Machine-learning estimates for possibly hypothetical materials (not calculations):

* Sc2S3 [Fddd], neutral Sc vacancy, Sc-rich: ML-DFT (r2SCAN) formation energy 8.36 eV
* Dy<sub>3</sub>CuGeSe<sub>7</sub> [P6<sub>3</sub>, hexagonal], point defect Al<sub>Ge</sub>: ML-r2SCAN with HSE06 band edges (remark: further charges may be stable; 4f levels left out) transition level above valence band (0/-1) 0.12 eV
* 1L ZrSe<sub>2</sub>/TiN(100) interface: ML-r2SCAN+rVV10 unrelaxed work of separation 1.00 J/m²
* Ca<sub>2</sub>CdTeO<sub>6</sub> [P2<sub>1</sub>/c, monoclinic], Ca vacancy migration, ion charge: 2, path: the easiest: ML-HSE06 on a learned potential's paths migration barrier 2.19 eV
* a-Hf<sub>0.64</sub>Sr<sub>0.31</sub>Al<sub>0.05</sub>O<sub>x</sub>: ML-r2SCAN+rVV10 (remark: a learned potential made the glass) formation energy -3.61 eV/atom
* Zr2Ta3Re2SnSbC5 [Pmm2]: ML-DFT (r2SCAN) shear modulus 101 GPa
* rock salt-structured LiF(110) covered by Y(0001): ML-r2SCAN+rVV10 with HSE06 band edges electron barrier 4.11 eV
* a-Ta<sub>0.6</sub>Zr<sub>0.33</sub>Al<sub>0.07</sub>O<sub>x</sub>: ML-DFT (r2SCAN) (remark: a learned potential made the glass) static dielectric constant 19.1
* film of cubic Bi<sub>4</sub>Si<sub>3</sub>O<sub>12</sub>(100) on rhombohedral MgTiO<sub>3</sub>(01-12): ML-r2SCAN+rVV10 with HSE06 band edges valence offset (film less substrate) 0.52 eV
* La-Pt-Cu compound La<sub>4</sub>Pt<sub>3</sub>Cu [Pmm2, orthorhombic]: ML-DFT (r2SCAN) shear modulus 18.9 GPa
* a-Bi<sub>0.6</sub>Si<sub>0.26</sub>Ge<sub>0.14</sub>O<sub>x</sub>: ML-r2SCAN+rVV10 (remark: a learned potential made the glass) Young's modulus 53 GPa
* In<sub>3</sub>GaS<sub>4</sub> (indium gallium sulfide) [P2<sub>1</sub>/m, monoclinic]: ML-r2SCAN+rVV10 hole mass 0.69 m_e
* Ag<sub>4</sub>SiO<sub>4</sub> [P4<sub>2</sub>/n, tetragonal], point defect C<sub>O</sub>: ML-DD-RSH-CAM (remark: further charges may be stable) transition level above valence band (0/-1) 1.79 eV
* CuSnS2 [C2/m], (10-1) surface: ML-DFT (r2SCAN) work function 4.95 eV
* Sr<sub>2</sub>Lu<sub>2</sub>O<sub>5</sub> (strontium lutetium oxide) [Ima2, orthorhombic]: ML-DFT (r2SCAN) bulk modulus 107 GPa
* Mg<sub>7</sub>Zn<sub>5</sub>O<sub>12</sub> (magnesium zinc oxide) [P4/mmm, tetragonal], point defect Nd<sub>Mg</sub>: ML-r2SCAN with HSE06 band edges (remark: further charges may be stable; 4f levels left out) transition level above valence band (+1/0) 3.64 eV
* Ba<sub>7</sub>ScTa<sub>16</sub>O<sub>48</sub> (barium scandium tantalum oxide) [P-31m, trigonal]: ML-r2SCANh (remark: without LO-TO splitting) highest zone-center phonon 833 cm-1
* Cmce P(010) on Pnma GeSe(100): ML-r2SCAN+rVV10 with HSE06 band edges valence offset (film less substrate) 0.37 eV
* cubic ZrN(100)/cubic AlAs(100) stack, lattice match 2: ML-r2SCAN+rVV10 with HSE06 band edges (remark: this method failed a lab check) electron barrier 0.77 eV
* Ni2TiN3 [Cmc21], (100) surface: ML-DFT (r2SCAN) work function 5.01 eV
* amorphous Sb44Ge24Se32: ML-r2SCAN+rVV10 (remark: a learned potential made the glass) formation energy -0.01 eV/atom
* YMoSiO<sub>5</sub> [C2/c, monoclinic]: ML-r2SCAN+U electron effective mass 1.82 m_e
* a-Sr–Te–Se (38 at.% Sr, 36 at.% Te and 26 at.% Se): ML-r2SCAN+rVV10 (remark: a learned potential made the glass) density 4.97 g/cm³
* CdHfTeO<sub>6</sub> [P-42<sub>1</sub>m, tetragonal]: ML-hybrid DFT (HSE06) electronic permittivity 3.87
* Y<sub>2</sub>AgAuO<sub>4</sub> (yttrium silver gold oxide) [P-6m2, hexagonal], (30-31) slab: ML-DFT (r2SCAN) ionization potential 4.75 eV
* Na<sub>5</sub>H<sub>29</sub>I<sub>2</sub>O<sub>24</sub> [P-1, triclinic]: ML-r2SCAN+rVV10 hole mass 31.5 m_e
* Ba<sub>6</sub>Mg<sub>23</sub>Si (barium magnesium silicide) [Fm-3m, cubic], Mg and Si on each other's sites, charge: 0: ML-DFT (r2SCAN) energy to exchange two nearby atoms 0.58 eV
* K3MoCl6 [P21/c]: ML-r2SCAN+U+rVV10 formation energy -1.90 eV/atom
* a-Ta<sub>0.59</sub>Zr<sub>0.27</sub>Hf<sub>0.14</sub>O<sub>x</sub>: ML-r2SCAN+rVV10 (remark: a learned potential made the glass) formation energy -3.27 eV/atom
* Ag<sub>2</sub>Pd(SO<sub>4</sub>)<sub>2</sub> [P-1, triclinic]: ML-DFT (r2SCAN) electronic permittivity 3.49
* Er<sub>2</sub>Cu(TeO<sub>4</sub>)<sub>2</sub>(SeO<sub>3</sub>)<sub>2</sub> [P-1, triclinic]: ML-r2SCAN+U bulk modulus 51.6 GPa
* C2/c SrSiO3(10-1) on P63/mmc Tb(10-10): ML-r2SCAN+rVV10 (remark: this method failed a lab check) work of separation 1.43 J/m²